We used a machine-learned model to estimate what the named method would give for every value below; these are not calculations or measurements. Some random noise has been added.

In the estimated HSE06 hybrid DFT description of the Na_i defect attached to a vacancy whose nearest neighbours include one Al in diamond-cubic Ge (Fd-3m), the interstitial detachment energy (cost of moving the added interstitial far from the cluster, all species neutral) is 1.3 eV.
With exchange and correlation described by estimated HSE06 hybrid DFT, the total binding energy (fully separated minus clustered, neutral charge states throughout) for the vacancy-centred InS3V cluster in diamond-cubic Ge (Fd-3m) is about 6.9 eV.
Property: total complex binding energy (summed formation energies of the neutral constituents minus that of the neutral cluster); system: a vacancy whose nearest neighbours include one Ge and three Sb in diamond cubic Si (Fd-3m); estimated HSE06 hybrid DFT value: 5.18 eV.
In the case of a complex of one vacancy and one As and two C on adjoining lattice sites in α-germanium, the cluster binding energy (isolated neutral vacancy and dopants minus the neutral cluster) from estimated HSE06 hybrid DFT is 1.91 eV.
For the complex binding energy (energy released on pairing) for neutral pair from neutral constituents for a defect pair of Au at the Ge position and F at the Ge position in zinc-blende Si0.5Ge0.5 (ordered alloy structure), the estimated HSE06 hybrid DFT value is about 1.4 eV.
If you need the stepwise interstitial binding energy for the complex formed when the Cu interstitial joins the Ge2V complex in Si-I (remark: all defects neutral), estimated HSE06 hybrid DFT gives 3.9 eV.
The estimated HSE06 hybrid DFT pairing energy for neutral defects (positive = bound) for a defect pair of tungsten incorporated on the silicon sublattice and calcium incorporated on the germanium sublattice in zinc-blende Si0.5Ge0.5 (ordered alloy structure) is about 2.5 eV.
What does estimated HSE06 hybrid DFT give for the pairing energy (energy released on pairing) for neutral pair from neutral constituents of the La$_{Ge}$–Y$_{Ge}$ pair in α-germanium? about 2.38 eV.
The estimated HSE06 hybrid DFT E_bind (energy cost of separating the pair) for neutral pair from neutral constituents for the Mg_Ge–Cu_Ge complex in zinc-blende GeSi (F-43m, No. 216, ordered alloy phase) is 0.9 eV.
Q: What is the estimated HSE06 hybrid DFT binding energy (positive if they attract) (between neutral defects) for a defect pair of carbon at a substitutional site and a tungsten interstitial in Ge? A: about 1.9 eV.
When the complex formed when the N interstitial joins a vacancy with two Mg on neighbouring lattice sites in diamond cubic Si (Fd-3m) is treated with estimated HSE06 hybrid DFT, the sequential binding energy (energy with which the preformed neutral cluster holds one further neutral interstitial) is 3.7 eV.
Estimated total association energy (energy released when the vacancy and all dopants come together, all species neutral) for the vacancy-dopant cluster In2Te2V in Si-I (estimated HSE06 hybrid DFT): 8.4 eV.
The estimated HSE06 hybrid DFT prediction for the E_b (energy cost of separating the pair) for neutral pair from neutral constituents of a defect pair of the Ti interstitial and substitutional Mo in Ge (germanium) is 2.42 eV.
For the E$_b$ (neutral pair from neutral constituents, isolated defects minus complex) of Mg on Ge's site next to interstitial Na in diamond-cubic Ge (Fd-3m), estimated HSE06 hybrid DFT yields 1.60 eV.
Evaluating the E_b for neutral pair from neutral constituents (energy cost of separating the pair) for the Nb-Ni pair (Nbᵢ–Niᵢ) in zinc-blende Si₀.₅Ge₀.₅ (ordered alloy) with estimated HSE06 hybrid DFT gives 1.1 eV.
If estimated HSE06 hybrid DFT is used for an extra Sc atom between lattice sites added to a single Be2V defect in diamond cubic Si (Fd-3m, #227), the resulting trap binding energy (last interstitial only, all species neutral, positive if trapped) is 4.2 eV.
